CsRbAu2F8 (Cm)
functional: ML-r²SCAN
vibrational free energy F_vib at T = 600 K: -154 meV atom⁻¹

Te(MoO3)2 (P21/c)
functional: ML-r2SCAN+U
vibrational free energy F_vib at T = 600 K: -45 meV atom⁻¹

LaAsTe (Pnma)
functional: ML-r2SCAN+rVV10
vibrational free energy F_vib at T = 600 K: -204 meV atom⁻¹

Ho2TiO5 (Cmcm)
functional: ML-r²SCAN
vibrational free energy F_vib at T = 600 K: -56 meV atom⁻¹

Sc6Fe2SiNi2O16 (P-1)
functional: ML-r2SCAN+U
vibrational free energy F_vib at T = 600 K: -25 meV atom⁻¹

LiLaS2 (P6_3/mmc)
functional: ML-r2SCAN+rVV10
vibrational free energy F_vib at T = 600 K: -133 meV atom⁻¹

Y2ScIn3Se6 (C2/m)
functional: ML-r2SCAN+rVV10
vibrational free energy F_vib at T = 600 K: -224 meV atom⁻¹

Ni5AlB2 (Immm)
functional: ML-r²SCAN
vibrational free energy F_vib at T = 600 K: -70 meV atom⁻¹